Surrogate-model predictions for real and hypothetical materials

ML-r2SCAN meta-GGA gives Ti3RhZn2C2 [P3m1] an intraband plasma frequency of 3.3 eV. ML-r2SCAN meta-GGA predicts that orthorhombic Ca1 Cu1 O7 V2 [Pna2_1] (temperature: 300) has an average lattice thermal conductivity κ_L at 300 K without isotope scattering (Boltzmann transport equation, r2SCAN) of 1.8 W/mK.